crystal  theory  remark  result
amorphous Al52Si31Sc17 oxide  ML-r2SCAN  a learned potential made the glass  estimated bandgap with tail states 4.31 eV
melt-quenched amorphous Ge–P–Te–Se (6 at.% Ge, 55 at.% P, 3 at.% Te and 36 at.% Se)  ML-r²SCAN+D3  a learned potential made the glass  estimated E_gap (excl. tail states) 1.55 eV
melt-quenched amorphous Si-Al-Y-O-N (cation ratio Si:Al:Y = 72:21:7, N/(N+O) = 0.13)  ML-HSE06  a learned potential made the glass  estimated bandgap with tail states 5.01 eV
melt-quenched amorphous Ga–As–Te–Se (23 at.% Ga, 13 at.% As, 15 at.% Te and 49 at.% Se)  ML-HSE06  a learned potential made the glass  estimated E_gap (excl. tail states) 1.89 eV
melt-quenched amorphous Sc0.52Ta0.24Si0.24Ox  ML-HSE06  a learned potential made the glass  estimated bandgap with tail states 5.14 eV
melt-quenched amorphous Ge–Si–Te–Se (15 at.% Ge, 16 at.% Si, 43 at.% Te and 26 at.% Se)  ML-HSE06  a learned potential made the glass  estimated E_gap (excl. tail states) 1.68 eV
amorphous Sb92Ti8 oxynitride with 20% N  ML-r2SCAN  a learned potential made the glass  estimated bandgap with tail states 2.11 eV
melt-quenched amorphous La0.32Si0.31Al0.25Y0.12Ox  ML-HSE06  a learned potential made the glass  estimated bandgap with tail states 5.59 eV
melt-quenched amorphous Ga0.74Mg0.26Ox  ML-r2SCAN  a learned potential made the glass  estimated bandgap with tail states 3.19 eV
amorphous Sr42Si36Al22 oxide  ML-r2SCAN  a learned potential made the glass  estimated bandgap with tail states 4.19 eV
melt-quenched amorphous Si0.51Ta0.35Al0.14Ox  ML-HSE06  a learned potential made the glass  estimated bandgap with tail states 4.96 eV
amorphous As36Ge19S45  ML-r²SCAN+D3  a learned potential made the glass  estimated E_gap (excl. tail states) 1.80 eV